Predictions of a model fitted to DFT for real and hypothetical materials.

Formula; Functional; Remark; ΔE_f [eV/atom]
amorphous As16Si7Se63Te14; ML-r2SCAN+D3; a learned potential made the glass; -0.06